Surrogate-model predictions

Compound & Method & Remark & W_sep [J/m^2] \\
\hline
P6/mmm YSi2(11-20) on Cmm2 V2MoO8(010) & estimated r2SCAN+rVV10 & this method failed a lab check: work of separation & 2.5 \\
Pm-3m LaZn(110) covered by P42/mnm RuO2(101) & estimated r2SCAN+rVV10 & - & 3.23 \\
Pn-3m SiC2N4(110) covered by Pm-3m SrHg(110) & estimated r2SCAN+rVV10 & this method failed a lab check: work of separation & 1.18 \\
I4/mmm Pt2Si(101) covered by P63/mmc MnAs(10-10) & estimated r2SCAN+rVV10 & - & 1.75 \\
Fm-3m Li2S(110) covered by Fd-3m Si(100) & estimated r2SCAN+rVV10 & - & 1.06 \\
P6/mmm YCu5(10-10) covered by Fm-3m Pd(111) & estimated r2SCAN+rVV10 & - & 4.25 \\
P6/mmm AlB2(10-12) covered by Fm-3m Co(111) & estimated r2SCAN+rVV10 & - & 3.88 \\
Pnma TiB(210) on Fm-3m SrSe(100) & estimated r2SCAN+rVV10 & this method failed a lab check: work of separation & 1.29 \\
Fdd2 Y3Ge5(011) covered by P63/mmc Zr(10-11) & estimated r2SCAN+rVV10 & - & 3.14 \\
Fm-3m ThO2(110) covered by Fm-3m K2SnCl6(110) & estimated r2SCAN+rVV10 & - & 0.37 \\
P63/mmc Tm(0001) covered by P-3m1 TiSe2(0001) & estimated r2SCAN+rVV10 & - & 3.07 \\
P-3m1 HfTe2(0001) covered by P63/m Nb3Se4(10-10) & estimated r2SCAN+rVV10 & - & 0.79 \\